{"compound": "stack of two TiBr2 monolayers", "method": "ML-r2SCAN+rVV10", "remark": "this method failed a lab check", "work of separation [J/m²]": 0.201}
{"compound": "stack of two MgMoTeO6 monolayers", "method": "ML-r2SCAN+rVV10", "remark": "this method failed a lab check", "work of separation [J/m²]": 0.513}
{"compound": "stack of two Cu2WSe4 monolayers", "method": "ML-r2SCAN+rVV10", "remark": "this method failed a lab check", "work of separation [J/m²]": 0.308}
{"compound": "stack of two ZrNI monolayers", "method": "ML-r2SCAN+rVV10", "remark": "this method failed a lab check", "work of separation [J/m²]": 0.261}